Machine-learning estimates, not calculations

P-6m2 ZrTe(10-10) on P4/mbm Hf3Si2(111)
functional: estimated r2SCAN+rVV10
work per unit area to separate the interface into two free surfaces: 1.5 J m⁻²

Im-3m Ta(111) on Fm-3m CaS(100)
functional: estimated r2SCAN+rVV10
remark: this method failed a lab check: work of separation
work per unit area to separate the interface into two free surfaces: 1.6 J m⁻²

cubic PbS(111) covered by orthorhombic K<sub>2</sub>Se<sub>3</sub>(110)
functional: estimated r2SCAN+rVV10
work per unit area to separate the interface into two free surfaces: 0.5 J m⁻²

grossite CaAl<sub>4</sub>O<sub>7</sub>(100) covered by tetragonal Hf<sub>2</sub>Ge(112)
functional: estimated r2SCAN+rVV10
remark: this method failed a lab check: work of separation
work per unit area to separate the interface into two free surfaces: 1.6 J m⁻²

tetragonal SrTiN<sub>2</sub>(001) covered by rhombohedral KLaO<sub>2</sub>(10-14)
functional: estimated r2SCAN+rVV10
work per unit area to separate the interface into two free surfaces: 1.5 J m⁻²

orthorhombic LaInO<sub>3</sub>(100) covered by cubic Pd<sub>3</sub>Sn(100)
functional: estimated r2SCAN+rVV10
remark: this method failed a lab check: work of separation
work per unit area to separate the interface into two free surfaces: 1.6 J m⁻²

Pnma PdSi(011) on P63/mmc Hf(10-11)
functional: estimated r2SCAN+rVV10
work per unit area to separate the interface into two free surfaces: 3.7 J m⁻²

P63/mmc V2GaC(10-10) on P42/mnm TiO2(110)
functional: estimated r2SCAN+rVV10
remark: this method failed a lab check: work of separation
work per unit area to separate the interface into two free surfaces: 1.5 J m⁻²

CsCl-type PrHg(110) covered by orthorhombic Y<sub>3</sub>Ge<sub>4</sub>(001)
functional: estimated r2SCAN+rVV10
work per unit area to separate the interface into two free surfaces: 1.7 J m⁻²

cubic SrCl<sub>2</sub>(110) covered by cubic LiI(110)
functional: estimated r2SCAN+rVV10
work per unit area to separate the interface into two free surfaces: 0.3 J m⁻²

tetragonal LaCuOS(001) covered by cubic HfW<sub>2</sub>(111)
functional: estimated r2SCAN+rVV10
remark: this method failed a lab check: work of separation
work per unit area to separate the interface into two free surfaces: 3.7 J m⁻²

γ-AgI(100) covered by cubic CaF<sub>2</sub>(110)
functional: estimated r2SCAN+rVV10
work per unit area to separate the interface into two free surfaces: 0.3 J m⁻²

orthorhombic BaPbO<sub>3</sub>(001) covered by CsCl-type TbZn(110)
functional: estimated r2SCAN+rVV10
remark: this method failed a lab check: work of separation
work per unit area to separate the interface into two free surfaces: 3.8 J m⁻²

antiperovskite Ti<sub>3</sub>InN(100) covered by α-Th(111)
functional: estimated r2SCAN+rVV10
work per unit area to separate the interface into two free surfaces: 2.8 J m⁻²

tetragonal Zr<sub>3</sub>Te(100) covered by B2 TbMg(100)
functional: estimated r2SCAN+rVV10
work per unit area to separate the interface into two free surfaces: 2.4 J m⁻²

Sc(0001)–ζ-Fe2N-type V<sub>2</sub>C(111) interface
functional: estimated r2SCAN+rVV10
remark: this method has passed no lab check, and failed one on pairs that react
reversible work per unit area to separate the interface into two free surfaces: 3.6 J m⁻²